## Na3Sr6ScSb4O7 (space group R3m, No. 160)
ML-HSE06 results
predicted E_gap: 1.0 eV

## CaMg3(ZrO3)4 (space group R32, No. 155)
an ML model of an optimally tuned hybrid results
predicted E_gap: 6.7 eV